# Approximate values from a learned model (not calculations)

ML-DFT-r2SCAN run on Ni3CoLa2 (C2/m) finished: mean imaginary part of the interband dielectric function from 800 to 2500 nm = 43
ML-r²SCAN+rVV10 run on La5Dy2Bi3S5 (R3m) finished: mean imaginary part of the interband dielectric function from 800 to 2500 nm = 13